| crystal | space group | system | functional | remark | result |
|---|---|---|---|---|---|
| amorphous B44Zn24Ge23Cu9 oxide | - | - | ML-r2SCAN with HSE06's shift | a learned potential made the glass; this method failed a lab check | estimated Tauc gap 4.47 eV |
| ScSi | Cmcm | (111) slab | ML-r²SCAN | - | surface energy 1.28 J/m2 |
| Hg$_{5}$SnAg$_{2}$CdS$_{9}$ | P3m1 | - | ML-HSE06 | - | estimated band gap 0.25 eV |
| FeHf$_{4}$N$_{2}$ | Cmcm | (130) slab | ML-r²SCAN | - | E$_{ad}$ of F using r²SCAN -2.90 eV |
| VB | Cmcm | (111) slab | ML-PBEsol | - | WF 4.72 eV |
| hcp Na | - | dilute limit of Y doping | ML-r2SCAN+rVV10 | - | solution energy referenced to the solute's elemental chemical potential 0.88 eV |
| monolayer PtS2 on Cu(111) | - | - | ML-r2SCAN+rVV10 with HSE06 band edges | this method failed a lab check | Schottky barrier height for electrons 1.02 eV |
| Ir$_{18}$Sr$_{4}$La$_{2}$Na$_{3}$K$_{3}$Ge$_{18}$ | Cmm2 | - | ML-r²SCAN | - | shear modulus G 35.4 GPa |
| Mg$_{5}$YSb$_{9}$Se$_{9}$S$_{11}$ | Cm | (20$\bar{1}$) slab | ML-r²SCAN | - | surface energy 0.20 J/m2 |
| GeSb$_{4}$S$_{7}$ | P$\bar{3}$m1 | Ge vacancy hopping, ion charge: 2, path: the easiest | ML-r2SCAN+rVV10 on a learned potential's paths | - | migration barrier 1.29 eV |
| (ZnO)$_{0.65}$(SiO$_{2}$)$_{0.24}$(WO$_{3}$)$_{0.11}$ glass | - | - | ML-r2SCAN+rVV10 | a learned potential made the glass | density ρ 4.97 g/cm^3 |
| NbRuTe | Pnma | (112) surface | ML-PBEsol | - | surface energy 1.03 J/m2 |